Estimated by a model fitted to DFT

At the ML-HSE06 hybrid DFT level, the Cu$_{i}$-Cu$_{i}$ complex in monoclinic hafnia (P2$_1$/c) shows a binding energy (positive if they attract) (Cu_i(-1) + Cu_i(-1) → Cu_i–Cu_i(-2)) of 0.46 eV.